Neural-network predictions for possibly hypothetical materials (not calculations)

- Sc2O3 (Pnma), (101) surface: ML-DFT (r2SCAN) surface energy per unit area 1.15 J/m²
- Ag (Fm-3m), dilute Ti solute: ML-DFT (r2SCAN) enthalpy of solution from the pure element 0.60 eV